| Crystal | Space group | System | Functional | Remark | Result |
|---|---|---|---|---|---|
| In0.875Ga0.125As0.4375P0.5625/InxAl1−xAs (x = 0.4375) interface, pseudomorphic on InP(110) | - | - | ML-HSE06 + spin-orbit coupling | this method failed a lab check | conduction band offset of In0.4375Al0.5625As with respect to In0.875Ga0.125As0.4375P0.5625 0.45 eV |
| tetragonal Hf5AlPb2 | I4/mcm, no. 140 | - | ML-r²SCAN | - | estimated energy band gap 0.00 eV |
| monoclinic Ba8SrCa2 | C2/m, no. 12 | - | ML-r²SCAN | - | estimated energy band gap 0.00 eV |
| monoclinic K6TaNb5O18 | Pm, no. 6 | - | ML-HSE06 | - | estimated energy band gap 3.31 eV |
| orthorhombic Y2Mg4InGa3 | Pmmm, no. 47 | - | ML-r²SCAN | - | formation energy per atom -0.40 eV atom⁻¹ |
| triclinic Na2Pd5F12 | P-1, no. 2 | - | ML-r²SCAN | - | valence-band hole effective mass 5.5 m0 |
| rhombohedral K3Na3Tl2S6 | R-3m, no. 166 | - | ML-r²SCAN+rVV10 | without LO-TO splitting | highest phonon wavenumber at q = 0 (without LO–TO splitting) 304 1/cm |
| Ga–Sb–Te–Se glass (13 at.% Ga, 16 at.% Sb, 56 at.% Te and 15 at.% Se) | - | - | ML-HSE06 | a learned potential made the glass | estimated bandgap without tail states 1.33 eV |
| trigonal NiGeWO6 | P-31c, no. 163 | - | ML-r²SCAN+U and HSE06 | - | low-frequency dielectric constant 18.9 |
| B7S7(S3)(S2)3 | Cm | - | ML-r²SCAN | - | B_0 13.4 GPa |
| orthorhombic RbO2 | Pnnm, no. 58 | (010) facet, from the bulk band edges | ML-r²SCAN | - | ionization energy 3.83 eV |
| Ge–Si–Te–Se glass (32 at.% Ge, 9 at.% Si, 45 at.% Te and 14 at.% Se) | - | - | ML-r²SCAN+D3 | a learned potential made the glass | formation energy E_f -0.01 eV atom⁻¹ |
| CsAg3Te2 | C2/m | - | ML-HSE06 | - | formation energy per atom -0.51 eV atom⁻¹ |
| orthorhombic ZrIrP | Pnma, no. 62 | P_i migration, path: the easiest | ML-r²SCAN on a learned potential's paths | - | migration energy ΔE_m 1.52 eV |
| AlxGa1−xAs (x = 0.4375)/InxAl1−xP (x = 0.1875) interface, pseudomorphic on GaAs(110) | - | - | ML-HSE06 + spin-orbit coupling | this method failed a lab check | conduction band offset of In0.1875Al0.8125P with respect to Al0.4375Ga0.5625As -0.39 eV |
| ZnSe1−xTex (x = 0.125)/Al0.5625Ga0.4375As0.625Sb0.375 interface, pseudomorphic on Ge(110) | - | - | ML-HSE06 + spin-orbit coupling | this method failed a lab check | valence band offset of ZnSe0.875Te0.125 with respect to Al0.5625Ga0.4375As0.625Sb0.375 -1.06 eV |